# Surrogate-model predictions for materials that may not exist (not calculations)

| crystal | method | remark | DC dielectric constant |
|---|---|---|---|
| a-MgO–SiO2–TiO2 (50 mol% MgO, 35 mol% SiO2, 15 mol% TiO2) | ML-DFT (r2SCAN) | a learned potential made the glass | 9.4 |